However they are worded, all statements below give machine-learned estimates of the named method's results, not calculations or measurements. Some random noise has been added.

In this work, the binding energy (drop in energy from two distant neutral defects to one neutral pair) for interstitial Cr paired with Mn substituting for Si at nearest-neighbour distance in Si (Fd-3m) at the ML-predicted HSE06 level is about 2.38 eV.
Note that the ML-predicted HSE06 vacancy-dopant cluster binding energy (amount by which the neutral cluster lies below all its isolated neutral parts) for a vacancy decorated with two S and one N on adjacent substitutional sites in Si (Fd-3m) is 8.14 eV.
We report the ML-predicted HSE06 interstitial binding energy (relative to the existing neutral cluster and a distant neutral interstitial, positive if bound) for the complex formed when one Zn atom in an interstitial position joins a vacant site bordered by one Sn in substitutional positions in germanium as 3.99 eV.
Based on ML-predicted HSE06, the pair dissociation energy (energy needed to split the neutral pair into isolated neutral defects) for one Li atom in place of a host Si atom and one Li atom in place of a host Si atom in adjacent positions in the Si lattice is estimated at 1.8 eV.
For a system consisting of the defect in Si (Fd-3m) made by adding the H interstitial to the vacancy-centred CV cluster, the ML-predicted HSE06 neutral-interstitial binding energy is 3.2 eV.
For the first-neighbour pair formed by interstitial Hf and Y at a site normally held by Si in Si, the ML-predicted HSE06 binding energy (separated minus paired, all defects neutral) is 2.74 eV.
